These calculated values have been blurred a little, so none is exact

approximate HSE06 predicts that the nearest-neighbour configuration of the S-on-N substitution and a single Ti atom replacing Al in wurtzite AlN has a binding energy for E_F pinned at the conduction band's bottom of 1.35 eV.